Values estimated by a neural network for known or invented materials (not calculations):

Formula, Symmetry, Case, Theory, Remark, Result
LiScCl4(0 1 1), #10, -, ML-r2SCAN+rVV10, -, surface energy γ 0.2 J/m^2
MgGeN2, #33, lithium replacing magnesium, ML-DD-RSH-CAM, further charges may be stable, trap level Et − Ev (−1/0) 1.5 eV
KSb2Cl7, #2, -, ML-r2SCAN+rVV10, -, hole effective mass 4 m₀
a-Hf0.73W0.27O0.908N0.908, -, -, ML-r2SCAN+rVV10, a learned potential made the glass, Young modulus 147 GPa
C10H15NO2F, #4, -, ML-r2SCAN+rVV10, -, electron band mass 8 m₀
Ca2AlNbO6, #87, interstitial aluminum, ML-r2SCAN with HSE06 band edges, further charges may be stable, trap level Et − Ev (0/+1) 4.3 eV
Al3Se4, #12, "migration of the selenium vacancy, path: the easiest", ML-r2SCAN on a learned potential's paths, -, Em 1.3 eV
Ca63Ti22Mo9W6 metallic glass, -, -, ML-r2SCAN meta-GGA, a learned potential made the glass, formation energy per atom 0.3 eV atom⁻¹
NiGa–c-BN (110) interface, -, -, ML-r2SCAN meta-GGA, -, interfacial energy 3.7 J/m^2
"KTaO3/PbSn0.5Ti0.5O3 interface, strained to PrYO3 (001)", -, -, an ML model of a dielectric-dependent hybrid + spin-orbit coupling, this method failed a lab check, conduction-band offset (PbSn0.5Ti0.5O3 minus KTaO3) 0.2 eV
SnCuO3, #15, absolute temperature 300 K, ML-r2SCAN meta-GGA, -, isotopically pure lattice thermal conductivity 11 W/(m K)
ZnCd3Hg2Se5S, R3, -, ML-r2SCAN+rVV10, without LO-TO splitting, maximum zone-center phonon frequency (no LO-TO splitting) 269 1/cm
Gd2Te3(1 0 0), #62, -, ML-r2SCAN meta-GGA, -, ionization energy 5.3 eV
C30H38N6O4(1 0 1), #2, -, ML-r2SCAN+rVV10, -, surface energy γ 0.1 J/m^2
ScPt5Sb, #123, -, ML-r2SCAN meta-GGA, -, modulus of rigidity 72 GPa
amorphous Hf77Ta23 oxide, -, -, ML-r2SCAN with HSE06's shift, a learned potential made the glass; this method failed a lab check, predicted Tauc gap 5.0 eV
TlV3O8, P2/c, -, ML-HSE06 hybrid DFT, -, predicted band gap Eg 2.8 eV
BaF4, #166, "migration of the fluorine vacancy, ion charge: 1, path: the easiest", ML-HSE06 on a learned potential's paths, -, Em 0.4 eV
amorphous SiO2/HfO2 stack with an oxide layer whose cations are 75% titanium and 25% phosphorus, -, -, ML-r2SCAN meta-GGA, a learned potential made the glass; this method failed a lab check; the HfO2 is largely crystalline, threshold-voltage change (ΔVTH) -0.21 V
NaAgReCl6, P21, -, ML-r2SCAN+rVV10, -, predicted band gap Eg 1.6 eV
TiNiSn, F-43m, -, ML-r2SCAN meta-GGA, -, r2SCAN-BTE orientationally averaged lattice thermal conductivity at 300 K in the isotopically pure limit 19 W/(m K)
amorphous As60La40 oxide, -, -, an ML model of a learned potential, -, mass density 4.8 g/cm3
Sr5MnCr6O19, #161, -, ML-r2SCAN+U, -, formation energy from the elements -2.5 eV atom⁻¹
"In0.5Ga0.5As0.9375Sb0.0625/Cd0.4375Mg0.5625S interface, strained to InP (110)", -, -, ML-HSE06 + spin-orbit coupling, this method failed a lab check, valence-band offset (In0.5Ga0.5As0.9375Sb0.0625 minus Cd0.4375Mg0.5625S) 1.9 eV